| Formula | Symmetry | System | Functional | Remark | Result |
|---|---|---|---|---|---|
| Mg2GeSe4 | Pnma | Pm on Ge's site | ML-HSE06 | further charges may be stable; 4f levels left out | (+/0) charge transition level above the VBM 0.47 eV |
| CaNiSn$_{2}$O$_{6}$ | Cmmm, #65 | - | ML-r2SCAN+U | - | electron effective mass m* 0.31 m_e |